Task: estimate the ML-DFT-r2SCAN result for SrMg3Zn3 in P63/m.
Answer: cohesive energy including spin-orbit coupling 1.8 eV per atom

Q: What does ML-DFT-r2SCAN give for YNb3Pt9 in P-6m2?
A: The C_abs/V of a small sphere in water (400–700 nm) is 7.9 μm²/μm³.

Q: What does ML-r²SCAN+SOC give for CuBe2AlTe4 in I-42m?
A: The spin-splitting strength α in the conduction band is 0.099 eV Å.

Q: What does ML-r²SCAN+rVV10 shifted to the HSE06 gap give for K6OCl4 in R-3c?
A: The reciprocal dispersive power is 32.

Q: What does ML-r²SCAN+rVV10 give for Cmcm VB(010) on Fd-3m Ge(111)?
A: The interface dipole Δ is -0.8 eV.

Task: estimate the ML-r²SCAN+rVV10 result for InGa4Cr4S in R3m.
Answer: Poisson's ratio ν 0.21

Q: What does ML-DFT-r2SCAN give for YLiS2 in P-421m?
A: The splitting of the top two valence bands is 0.00 eV.

Q: What does ML-DFT-r2SCAN give for TaMn2B4 in Immm?
A: The reflectance at 650 nm is 54 %.

Q: What does ML-DFT-r2SCAN give for BaRu2GeN in Cmcm?
A: The density ρ is 8.0 g/cm3.

Q: What does ML-DFT-r2SCAN give for Ni9GaAl2 in P4/mmm?
A: The visible transmittance T_vis at a film thickness of 10 nm is 19 %.

Q: What does ML-DFT-r2SCAN give for Y11Ni4Ge6 in C2/m?
A: The reflectance at 650 nm is 50 %.

Q: What does ML-r²SCAN+rVV10 give for K6CoTe4 in P63mc (300 K)?
A: The anharmonic phonon line width in % of frequency (heat-capacity-weighted average) is 3.0.

Task: estimate the ML-r²SCAN+rVV10 result for RuMo3Se2S6 in P-6m2.
Answer: elastic constant C12 59 GPa

Q: What does ML-DFT-r2SCAN give for Ca3Al19V3Ni12Pd12 in P-6m2?
A: The μ_0M is 0.01 T.

Task: estimate the ML-DFT-r2SCAN result for ScAgS2 in P-421m.
Answer: Frohlich coupling strength for holes 1.0

Task: estimate the ML-r²SCAN shifted to the HSE06 gap+SOC result for ordered Cs0.5K1.5AgBi in Pm.
Answer: double refraction at long wavelengths 0.6